Compound  Method  Remark  Result
interface of Sr0.5Ba0.5ZrO3 with potassium tantalate on a (001) Ba0.5Sr0.5ZrO3 substrate  an ML model of a dielectric-dependent hybrid + spin-orbit coupling  this method failed a lab check  CBM of KTaO3 relative to Ba0.5Sr0.5ZrO3 -1.56 eV
interface of lanthanum scandate with barium stannate on a (001) AgNbO3 substrate  an ML model of a dielectric-dependent hybrid + spin-orbit coupling  this method failed a lab check  CBM of BaSnO3 relative to LaScO3 -3.28 eV
interface of lead hafnate with barium stannate on a (001) La0.5Bi0.5InO3 substrate  an ML model of a dielectric-dependent hybrid + spin-orbit coupling  this method failed a lab check  CBM of BaSnO3 relative to PbHfO3 -1.58 eV
interface of β-In0.5Al1.5O3 with β-Ga1.5Al0.5O3 on a (−201) β-Al0.75In0.5Ga0.75O3 substrate  an ML model of a dielectric-dependent hybrid + spin-orbit coupling  this method failed a lab check  CBM of β-Al0.5Ga1.5O3 relative to β-Al1.5In0.5O3 -0.74 eV
interface of BaTi0.75Sn0.25O3 with yttrium indium oxide on a (001) SrTiO3 substrate  an ML model of a dielectric-dependent hybrid + spin-orbit coupling  this method failed a lab check  CBM of YInO3 relative to BaSn0.25Ti0.75O3 1.56 eV
interface of β-Al1.25In0.5Ga0.25O3 with β-AlGa0.5In0.5O3 on a (001) β-In0.25Ga1.75O3 substrate  an ML model of a dielectric-dependent hybrid + spin-orbit coupling  this method failed a lab check  CBM of β-AlIn0.5Ga0.5O3 relative to β-Al1.25In0.5Ga0.25O3 -0.29 eV
β-Al1.5Ga0.5O3/β-Al1.25In0.25Ga0.5O3 on β-Ga2O3(010)  an ML model of a dielectric-dependent hybrid + spin-orbit coupling  this method failed a lab check  CBM of β-Al1.25In0.25Ga0.5O3 relative to β-Al1.5Ga0.5O3 -0.72 eV
Ba0.5Pb0.5SnO3/SrHf0.75Ti0.25O3 on SrTiO3(001)  an ML model of a dielectric-dependent hybrid + spin-orbit coupling  this method failed a lab check  CBM of SrHf0.75Ti0.25O3 relative to Ba0.5Pb0.5SnO3 1.27 eV
interface of LaSc0.75Al0.25O3 with calcium stannate on a (001) Ba0.5Pb0.5TiO3 substrate  an ML model of a dielectric-dependent hybrid + spin-orbit coupling  this method failed a lab check  CBM of CaSnO3 relative to LaAl0.25Sc0.75O3 -2.23 eV
interface of β-Al0.75In0.5Ga0.75O3 with β-Al1.5In0.25Ga0.25O3 on a (010) β-Al1.25Ga0.75O3 substrate  an ML model of a dielectric-dependent hybrid + spin-orbit coupling  this method failed a lab check  CBM of β-Al1.5In0.25Ga0.25O3 relative to β-Al0.75In0.5Ga0.75O3 1.16 eV
interface of β-Ga0.75Al1.25O3 with β-Al0.25In0.5Ga1.25O3 on a (001) β-Al1.25In0.5Ga0.25O3 substrate  an ML model of a dielectric-dependent hybrid + spin-orbit coupling  this method failed a lab check  CBM of β-Al0.25In0.5Ga1.25O3 relative to β-Al1.25Ga0.75O3 -1.23 eV
interface of β-Ga1.5Al0.5O3 with β-AlGa0.5In0.5O3 on a (010) β-Al0.25Ga1.75O3 substrate  an ML model of a dielectric-dependent hybrid + spin-orbit coupling  this method failed a lab check  CBM of β-AlIn0.5Ga0.5O3 relative to β-Al0.5Ga1.5O3 -0.49 eV
interface of Bi0.5La0.5AlO3 with lanthanum aluminate on a (001) SrHf0.5Ge0.5O3 substrate  an ML model of a dielectric-dependent hybrid + spin-orbit coupling  this method failed a lab check  CBM of LaAlO3 relative to La0.5Bi0.5AlO3 1.01 eV
interface of NaSb0.25Ta0.75O3 with BiGaO3 on a (001) NaTa0.25Nb0.75O3 substrate  an ML model of a dielectric-dependent hybrid + spin-orbit coupling  this method failed a lab check  CBM of BiGaO3 relative to NaTa0.75Sb0.25O3 -0.13 eV
interface of Sr0.5Ba0.5HfO3 with lead titanate on a (001) PbSnO3 substrate  an ML model of a dielectric-dependent hybrid + spin-orbit coupling  this method failed a lab check  CBM of PbTiO3 relative to Ba0.5Sr0.5HfO3 -2.22 eV
interface of β-Ga0.75Al1.25O3 with β-In0.5Al0.5GaO3 on a (−201) β-Al1.25In0.25Ga0.5O3 substrate  an ML model of a dielectric-dependent hybrid + spin-orbit coupling  this method failed a lab check  CBM of β-Al0.5In0.5GaO3 relative to β-Al1.25Ga0.75O3 -1.01 eV